Estimates, from a fitted model

# ML-estimated hardness [GPa]; ML-estimated point of fusion [K]; ML-estimated bulk modulus [GPa]; ML-estimated mean atomic volume [Å³ per atom]; ML-estimated enthalpy of formation ΔH_f [eV per atom]
ZnO6N2 is 1.23, 555, 27, 12.00, -0.63
ZnS0.9Se0.1 is 2.02, 1796, 76, 20.0, -1.04
YCo3C is 6.6, 1592, 160, 12.40, -0.30
BaNi2Ge2 is 3.76, 1377, 57, 20.4, -0.54
MoN2 is 23.9, 1893, 330, 9.72, -0.25
Ta2InC is 4.51, 2302, 210, 15.39, -0.44
RuP6 is 10.9, 1386, 130, 15.98, -0.40
CaGa6 is 3.61, 730, 58, 20.0, -0.27
Er6MgAl7Co2Ge4 is 6.7, 1651, 90, 18.85, -0.71
TaNbVReW is 6.8, 2424, 250, 15.98, -0.20
HfTi2C3 is 27.1, 3419, 240, 11.29, -0.99
GeC is 24.4, 2030, 200, 11.92, 0.12
Ba3Ca2In4N6O26 is 1.91, 1080, 51, 13.55, -1.53
LaBSe is 5.9, 1922, 90, 20.5, -1.43
K4RbH6 is 0.93, 769, 14, 22.3, -0.29
PdRu5 is 2.97, 2181, 290, 13.79, 0.03
GdSn1.29Ge0.71 is 2.34, 1348, 66, 24.3, -0.69
cubic FeGaNiRh [Fm-3m, No. 225] is 3.16, 1384, 180, 12.77, -0.37
Cu1.22Ag0.78ZnSnSe4 is 2.12, 1073, 56, 24.1, -0.46
Na0.9Rb0.1Br is 0.153, 949, 19, 28.3, -1.88
Co6MoC4 is 11.9, 1593, 270, 9.22, 0.02
NaGaSi2Se6 is 3.14, 960, 29, 25.3, -0.79
GdNi0.4Pt0.6Mg is 3.82, 1333, 73, 21.3, -0.67
cubic YRh3B0.77C0.23 [Pm-3m, No. 221] is 7.2, 1865, 190, 14.32, -0.71